# Approximate values from a learned model for materials that may not exist (not calculations)

With ML-RPBE, we obtain for the (104) surface of MnNiPd6 (space group P4/mmm) a ΔE_C (RPBE) of 2.20 eV.

Calculations on the (001) surface of Li7Hf16N24 (space group Pmmm) with ML-RPBE yield a ΔE_N (RPBE) of 0.94 eV.

With ML-RPBE, we obtain for the Al2PbS3 (10-10) surface (space group P-3m1, trigonal) a ΔE_H (RPBE) of 0.06 eV.

Calculations on the (11-26) surface of CaBi2Te4 (space group R-3m) with ML-RPBE yield a ΔE_H (RPBE) of 0.83 eV.

With ML-RPBE, we obtain for the MnNb4C4 (210) surface (space group I4/m, tetragonal) a ΔE_C (RPBE) of 1.48 eV.

Calculations on the Nd2NaBC5 (001) surface (space group P2/m, monoclinic) with ML-RPBE yield a ΔE_N (RPBE) of 0.21 eV.

Calculations on the Au4AgSc (001) surface (space group C2/m, monoclinic) with an ML model of the study of adsorption in HSE06 (starting from r²SCAN's structures) yield a S adsorption energy (HSE06) of -0.39 eV.

With ML-RPBE, we obtain for the (010) surface of In36GaBi35O (space group Cm) a ΔE_H (RPBE) of -0.22 eV.